# Machine-learning estimates for materials that may not exist (not calculations)

Y3Zr2VZnN7 in I4/mmm; ML-r2SCAN; interband ε2 at 1 eV: 8.3
La2Ru2Sb2C in C2/m; ML-r2SCAN; interband ε2 at 1 eV: 21.3
K3Ni4P4 in Immm; ML-r2SCAN; interband ε2 at 1 eV: 13.3
Lu6Co2Ga in Immm; ML-r2SCAN; interband ε2 at 1 eV: 35.2
RaNiCoS4 in Imma; ML-r2SCAN; interband ε2 at 1 eV: 10.6
YRh4Ge12 in Im-3; ML-r2SCAN; interband ε2 at 1 eV: 33.7
W3Ga3Ge2 in P-1; ML-r2SCAN; interband ε2 at 1 eV: 23.9
TaPd8 in I4/mmm; ML-r2SCAN; interband ε2 at 1 eV: 36.1
Ir2TiAl in P4/mmm; ML-r2SCAN; interband ε2 at 1 eV: 9.6
Hf3Zr9Ta8Sb12 in P2; ML-r2SCAN; interband ε2 at 1 eV: 31.2
Tb2AgZn in I4/mmm; ML-r2SCAN; interband ε2 at 1 eV: 26.5
LaMg4Al2 in Cmmm; ML-r2SCAN; interband ε2 at 1 eV: 36.9
CaPd2P4 in Fddd; ML-r2SCAN; interband ε2 at 1 eV: 14.6
TiPdAs in P4/nmm; ML-r2SCAN; interband ε2 at 1 eV: 28.1
Cr2Ni5Mo in P63/mmc; ML-r2SCAN; interband ε2 at 1 eV: 49.7
NiZn12In3 in P4/mmm; ML-r2SCAN; interband ε2 at 1 eV: 54.5
Y2RhAg in P21/m; ML-r2SCAN; interband ε2 at 1 eV: 30.2
Ba2Zn4Ga in P21/m; ML-r2SCAN; interband ε2 at 1 eV: 33.6
SrIr4In6 in I-42m; ML-r2SCAN; interband ε2 at 1 eV: 30.2
La2RuAuC in Amm2; ML-r2SCAN; interband ε2 at 1 eV: 24.6
BaAsIn4Zn2 in R-3m; ML-r2SCAN; interband ε2 at 1 eV: 41.1
WNiIr in P63/mmc; ML-r2SCAN; interband ε2 at 1 eV: 36.6
Sr3AlZn13Co3 in R3m; ML-r2SCAN; interband ε2 at 1 eV: 46.4
La2MgBi2Te3As2 in Amm2; ML-r2SCAN; interband ε2 at 1 eV: 10.1
Mg3Zn2Ge3 in Cmcm; ML-r2SCAN; interband ε2 at 1 eV: 23.4
Y2Ga3Ni in R-3m; ML-r2SCAN; interband ε2 at 1 eV: 29.9
Sc6Ag5 in Immm; ML-r2SCAN; interband ε2 at 1 eV: 24.9
ZrPtCu4Zn2 in P4/mmm; ML-r2SCAN; interband ε2 at 1 eV: 34.1
SbNi8 in I4/mmm; ML-r2SCAN; interband ε2 at 1 eV: 46.9
Hf2Th6V3Si8 in P4/nmm; ML-r2SCAN; interband ε2 at 1 eV: 30.7
Ti2LaAg3O6 in P4/mmm; ML-r2SCAN; interband ε2 at 1 eV: 2.67
NdMnPd2 in Fm-3m; ML-r2SCAN; interband ε2 at 1 eV: 23.4